# Neural-network predictions (not calculations)

When the rhombohedral ScAlCO (01-12) surface (#166) (from the bulk band edges) is calculated with ML-DFT-r2SCAN, the E_vac − E_VBM is 3.32 eV.
We ran ML-DFT-r2SCAN on the tetragonal LaLiTiO₄ (100) surface (#129) (from the bulk band edges) and found that its E_vac − E_VBM is 5.59 eV.
We ran ML-DFT-HSE06 on the orthorhombic LiMoO₂ (102) surface (#59) (from the bulk band edges) and found that its E_vac − E_VBM is 3.95 eV.
When the (101) surface of LaGd7Mg4O16 (Imm2) (from the bulk band edges) is calculated with ML-DFT-HSE06, the E_vac − E_VBM is 5.89 eV.
We ran ML-DFT-r2SCAN on the triclinic C₁₁H₁₁ClN₅O₇Re (10-1) surface (#2) (from the bulk band edges) and found that its E_vac − E_VBM is 6.09 eV.
When the tetragonal YB₂O₄Br (001) surface (#123) (from the bulk band edges) is calculated with ML-DFT-r2SCAN, the E_vac − E_VBM is 7.84 eV.
We ran ML-DFT-r2SCAN on the monoclinic BaCoO₂ (31-1) surface (#12) (from the bulk band edges) and found that its E_vac − E_VBM is 3.56 eV.
When the (132) surface of Ni(BF4)F (I-4) (from the bulk band edges) is calculated with ML-DFT-HSE06, the E_vac − E_VBM is 10.72 eV.